At the ML-r²SCAN level, the Ta impurity in Al at T = 500 K shows a grain boundary segregation free energy of -0.3 eV. At the ML-r²SCAN level, Zn dissolved in Co (hcp) at 600 K shows a grain boundary segregation free energy of -0.1 eV.